Neural-network predictions for possibly hypothetical materials (not simulated directly):

ML-r2SCAN with HSE06's shift run on amorphous zirconium yttrium niobium oxide (Y/(Zr+Y+Nb) = 0.36, Nb/(Zr+Y+Nb) = 0.1) (remark: a learned potential made the glass; this method failed a lab check) finished: estimated optical band gap (Tauc) = 4.66 eV
ML-r2SCAN with HSE06's shift run on amorphous SiLaZrON (20.2 at.% Si, 15.5 at.% La, 4 at.% Zr, 38 at.% O and 22.3 at.% N) (remark: a learned potential made the glass; this method failed a lab check) finished: estimated optical band gap (Tauc) = 3.98 eV
ML-r2SCAN with HSE06's shift run on amorphous Se-Mg-Si (23 at.% Mg and 9 at.% Si, balance Se) (remark: a learned potential made the glass; this method failed a lab check) finished: estimated optical band gap (Tauc) = 2.22 eV
ML-r2SCAN with HSE06's shift run on amorphous Hf67Si26Ti7 oxynitride with 50% N (remark: a learned potential made the glass; this method failed a lab check) finished: estimated optical band gap (Tauc) = 3.29 eV